Formula	Functional	Remark	ε(0)
amorphous Ga80In10Zn6N4 oxide	ML-r²SCAN	a learned potential made the glass	12
amorphous In66Sn16Al12Ga6 oxide	ML-r²SCAN	a learned potential made the glass	15
a-Sr–Si–Hf–O–N (23.3 at.% Sr, 19.6 at.% Si, 2.7 at.% Hf, 27.2 at.% O and 27.2 at.% N)	ML-r²SCAN	a learned potential made the glass	12
a-W12.1Ga8.6In7Si4.1O68.1	ML-r²SCAN	a learned potential made the glass	10
a-Hf16.9Al8.1Zr7.4Ga2.8O64.9	ML-r²SCAN	a learned potential made the glass	17
a-SiAsTe (atomic ratio Si:As:Te = 40:23:37)	ML-r²SCAN	a learned potential made the glass	13
amorphous Si53N29C9H9 at 2.424 g/cm³	ML-r²SCAN	a learned potential made the glass	11
a-La28Al12O60	ML-r²SCAN	a learned potential made the glass	21
a-Ge–B–O–N (31.6 at.% Ge, 10.5 at.% B, 15.6 at.% O and 42.2 at.% N)	ML-r²SCAN	a learned potential made the glass	10
amorphous H39B21N24Al16 at 1.978 g/cm³	ML-r²SCAN	a learned potential made the glass	6.2
amorphous As36Mg26W19Sn19 oxide	ML-r²SCAN	a learned potential made the glass	10
amorphous Nb73In14Ge13 oxide	ML-r²SCAN	a learned potential made the glass	19
a-GeTeSe (atomic ratio Ge:Te:Se = 52:33:15)	ML-r²SCAN	a learned potential made the glass	29
(MgO)0.742(Al2O3)0.258 glass	ML-r²SCAN	a learned potential made the glass	9
a-GeSiTeSe (atomic ratio Ge:Si:Te:Se = 28:22:7:43)	ML-r²SCAN	a learned potential made the glass	13
a-P20.6Sn9.3O70.1	ML-r²SCAN	a learned potential made the glass	7.0